Surrogate-model predictions (not first-principles results):

With ML-r2SCAN, we obtain for lithium orthotantalate (Li3TaO4) (I-43m, cubic) an αV/3 at 300 K of 19 ppm/K.